Estimates for ideal, clean interfaces

{"formula": "Pm-3m Ti3AlN(111) on P63/mmc BN(0001)", "xc": "estimated r2SCAN+rVV10", "remark": "this method failed a lab check: work of separation", "ideal work of separation [J/m2]": 0.39}
{"formula": "BaPd(010)/ScRh₃(111)", "xc": "estimated r2SCAN+rVV10", "ideal work of separation [J/m2]": 1.76}
{"formula": "Ti₂AlC(0001)/KYS₂(101̄1)", "xc": "estimated r2SCAN+rVV10", "remark": "this method failed a lab check: work of separation", "ideal work of separation [J/m2]": 1.5}
{"formula": "I4/mmm Hf3Te2(001) on Immm LiC(011)", "xc": "estimated r2SCAN+rVV10", "remark": "this method failed a lab check: work of separation", "ideal work of separation [J/m2]": 0.33}
{"formula": "Ni₃Si(100)/KMgF₃(100)", "xc": "estimated r2SCAN+rVV10", "remark": "this method failed a lab check: work of separation", "ideal work of separation [J/m2]": 0.78}
{"formula": "YRh₂(110)/ErAuSn(110)", "xc": "estimated r2SCAN+rVV10", "remark": "this method failed a lab check: work of separation", "ideal work of separation [J/m2]": 3.12}
{"formula": "MnPt(101)/Na₄OI₂(001)", "xc": "estimated r2SCAN+rVV10", "remark": "this method failed a lab check: work of separation", "ideal work of separation [J/m2]": 0.5}
{"formula": "I-42m Cu2ZnGeSe4(001) on Pm-3m SrTiO3(100)", "xc": "estimated r2SCAN+rVV10", "ideal work of separation [J/m2]": 0.89}
{"formula": "MoP(101̄1)/Ru(101̄0)", "xc": "estimated r2SCAN+rVV10", "ideal work of separation [J/m2]": 5.3}
{"formula": "CaMg₂As₂(0001)/BiCuS₂(001)", "xc": "estimated r2SCAN+rVV10", "ideal work of separation [J/m2]": 0.8}
{"formula": "Mg(0001)/SrMoO₄(001)", "xc": "estimated r2SCAN+rVV10", "remark": "this method failed a lab check: work of separation", "ideal work of separation [J/m2]": 0.59}
{"formula": "BaPdS₂(110)/hexagonal Si₃N₄(112̄0)", "xc": "estimated r2SCAN+rVV10", "ideal work of separation [J/m2]": 1.3}